Machine-learning estimates, not calculations

{"formula": "V(110) coating on CdF2(111)", "xc": "ML-r2SCAN+rVV10", "remark": "this method failed a lab check: a work of adhesion's change between two substrates", "work of separation [J/m²]": 2.34}
{"formula": "film of ThRh3(111) (Pm-3m) on Pd4Se(100) (P-42_1c)", "xc": "ML-r2SCAN+rVV10", "work of separation [J/m²]": 3.74}
{"formula": "film of SrPd2(111) (Fd-3m) on La(0001) (P6_3/mmc)", "xc": "ML-r2SCAN+rVV10", "work of separation [J/m²]": 2.25}
{"formula": "film of LaMg2(100) (Fd-3m) on Ag(100) (Fm-3m)", "xc": "ML-r2SCAN+rVV10", "work of separation [J/m²]": 1.85}